Estimates for ideal, clean interfaces

According to ML-predicted r2SCAN+rVV10, a rhombohedral Bi(01-12)/tetragonal Sn(110) stack has a work of separation per unit area of 0.8 J/m^2.
According to ML-predicted r2SCAN+rVV10, a tetragonal Zr₂Si(101)/tetragonal CuInS₂(103) stack (remark: this method failed a lab check: work of separation) has a work of separation per unit area of 2.8 J/m^2.
At the ML-predicted r2SCAN+rVV10 level, a hexagonal FeSn(10-10)/cubic BaF₂(111) stack (remark: this method failed a lab check: work of separation) shows a work of separation per unit area of 0.3 J/m^2.
At the ML-predicted r2SCAN+rVV10 level, Ag(001) on SiO2(100) (rutile structure) (remark: this method failed a lab check: a work of adhesion's change between two substrates) shows an interface separation energy of 0.5 J/m^2.